Estimates, from a fitted model

Columns: ML-estimated E_g [eV]; ML-estimated formation enthalpy [eV/atom]; ML-estimated static dielectric constant; ML-estimated Debye temperature [kelvin]
Ce0.95Nd0.05N is 0.86 -1.76 41.1 388
Re3S7F7 is 1.67 -1.27 6.7 212
Ge0.8Sn0.2O is 2.15 -1.41 16.8 320
RbAlO3 is 4.95 -2.23 7.1 346
LaScTe3 is 0.47 -1.59 22.3 210
Bi3B0.95Ca0.05TeO9 is 2.77 -1.54 27.7 282
CsTeAsO6 is 3.49 -1.52 8.8 322
BaYAgTe2.92S0.08 is 1.48 -1.42 14.9 182
Ba6Y2Ho2FeS13 is 1.61 -2.27 15.8 262
Ge0.24Pb0.76Se is 0.34 -0.44 181 170
CdIn4SbAs3S (No. 160) is 0.45 -0.32 15.0 215
VCoBiO5 is 1.81 -1.81 15.5 318
K1.9Na0.1ZnSe2 (No. 72) is 3.19 -1.23 8.2 201
Cu0.13Ag0.87I is 2.73 -0.33 7.0 108
Gd4GaDyO9 is 5.18 -3.55 14.6 386
Cd2Sb6O17 (No. 14) is 3.29 -1.59 12.1 467